Rough figures, taken from calculations and perturbed at random

When the 1NN complex of Nb substituting for Hf with Ba occupying one Hf site in monoclinic HfO2 (P21/c) is calculated with approximate HSE06, the transition level for -2/-3 relative to the VBM is 4.13 eV.